Estimates from a network trained on simulations for materials that may not exist (not simulated directly).

ML-r²SCAN+rVV10 predicts that non-crystalline Ti₀.₅B₀.₂Li₀.₁₆Mg₀.₁₄O₁.₅₂ (remark: a learned potential made the glass) has a density of 3.3 g/cm³. ML-HSE06+D3 predicts that TlMg3O(OH)4F3 (P21) has a predicted band gap of 3.7 eV. ML-r²SCAN+rVV10 with HSE06 band edges predicts that Li₂SiO₃(100) covered by Ru(0001) has an electron barrier of 3.3 eV. ML-r²SCAN+rVV10, quasi-harmonic to first order gives Li2GeC (P63/mmc) a mean linear thermal expansion at 300 K by r2SCAN of 22 10⁻⁶/K. ML-hybrid DFT (HSE06) predicts that a W-for-Sb substitution in half-Heusler TmPtSb (remark: further charges may be stable; 4f levels left out) has a transition level above valence band (+1/0) of 0.1 eV. ML-r²SCAN+rVV10 gives MgSb₂Se₂S₂ (C2/m, #12) a mean lattice thermal conductivity with one isotope of each element at 300 K by the Boltzmann equation in r2SCAN of 2.8 W/(m K). ML-DFT (r2SCAN) predicts that K₃AgO₂ (Ibam, #72) has a static dielectric constant of 8. ML-r²SCAN+rVV10 predicts that Zr3I2Br4 (P-1) (remark: without LO-TO splitting) has a highest zone-center phonon of 278 cm-1. ML-r²SCAN+rVV10 predicts that BaO(110) covered by Ta(110) (remark: this method failed a lab check) has a work of separation of 1.9 J/m². ML-r²SCAN+rVV10 with HSE06 band edges gives TiO₂(112) (I4₁/amd) deposited on tetragonal CdZnTe₂(100) [zincblende (110)] a valence offset (film less substrate) of -3.1 eV. ML-DFT (r2SCAN) predicts that Lu₃V on an amorphous ZrO₂ substrate (remark: a learned potential made the glass; this method failed a lab check) has an effective work function of 3.6 eV. ML-DFT (r2SCAN) predicts that AuAl₂ (I4/mmm, #139) has a plasma frequency of 7.4 eV. ML-DFT (r2SCAN) predicts that V₂Ge₃As₆Pd (P2₁2₁2₁, #19) has a predicted band gap of 0.0 eV. ML-r²SCAN+rVV10 gives C18H18Cu3N18Na2O6 (P-1) an electron effective mass of 28 m_e. ML-DFT (r2SCAN) predicts that non-crystalline Si₀.₅₂Ta₀.₃₉Ti₀.₀₉OxNy (N/(N+O) = 0.39) (remark: a learned potential made the glass) has a predicted gap with tail states of 2.2 eV. ML-r²SCAN+D3 gives non-crystalline As₁₇Ge₃₇S₁₀Sb₆Te₃₀ (remark: a learned potential made the glass) a formation energy of 0.0 eV/atom.